Estimated by a model fitted to DFT

hexagonal TaB2(0001) on top of B1 NdSb(100) / surrogate r2SCAN+rVV10 / W_sep: 2.43 J/m²
face-centered cubic Pd(111) on top of hexagonal PtSb(10-10) / surrogate r2SCAN+rVV10 / W_sep: 2.58 J/m²
tetragonal BiOBr(001) on top of orthorhombic SrSnO3(101) / surrogate r2SCAN+rVV10 / W_sep: 0.44 J/m²
Ti-terminated Ti3AlC2(0001)/Ce(111) interface / surrogate r2SCAN+rVV10 (remark: this method has passed no lab check, and failed one on pairs that react) / W_sep: 2.9 J/m²